Surrogate-model predictions

Within ML-r²SCAN+rVV10, P21/m HfSe3(001) on Pm-3m SrTiO3(110) is found to have a work of separation of 0.39 J/m².
Within ML-r²SCAN+rVV10, Mg2NF(001) with a VN(100) overlayer (remark: this method failed a lab check: work of separation) is found to have a work of separation of 2.37 J/m².
P6/mmm NdGa2(10-11) on Im-3m Fe(110) was studied in ML-r²SCAN+rVV10, where its work of separation equals 3.24 J/m².
Li3Sb(100) with an AlTaO4(010) overlayer was studied in ML-r²SCAN+rVV10, where its work of separation equals 1.69 J/m².
monoclinic HfO2(11-1) with a LaBi(100) overlayer was studied in ML-r²SCAN+rVV10 (remark: this method failed a lab check: work of separation), where its work of separation equals 0.8 J/m².
MgPd(100) with a CrB(021) overlayer was studied in ML-r²SCAN+rVV10, where its work of separation equals 4.31 J/m².
I-42d AgGaS2(101) on C2/m Sb2AsS2(20-1) was studied in ML-r²SCAN+rVV10, where its work of separation equals 0.44 J/m².
Rh(110) with a NbIr3(110) overlayer was studied in ML-r²SCAN+rVV10, where its work of separation equals 6.79 J/m².
WSe2(0001) with a TaGe2(0001) overlayer was studied in ML-r²SCAN+rVV10 (remark: this method failed a lab check: work of separation), where its work of separation equals 0.6 J/m².
I4/mcm Hf2Si(101) on Cmcm ZrSi(111) was studied in ML-r²SCAN+rVV10, where its work of separation equals 4.14 J/m².
Ta2Ni(110) with a PdSi(101) overlayer was studied in ML-r²SCAN+rVV10, where its work of separation equals 4.12 J/m².
Within ML-r²SCAN+rVV10, Ce(001) on NiGe(111) (remark: this method has passed no lab check, and failed one on pairs that react) is found to have a work of separation of 2.95 J/m².